# Predictions of a model fitted to DFT for materials that may not exist (not calculations)

orthorhombic Co2PdAs (cobalt palladium arsenide) (space group Cmcm, #63) by ML-r2SCAN -> elastic tensor component C13 129 GPa
orthorhombic intermetallic Hf2Ir (space group Cmcm, #63) by ML-r2SCAN -> elastic tensor component C13 129 GPa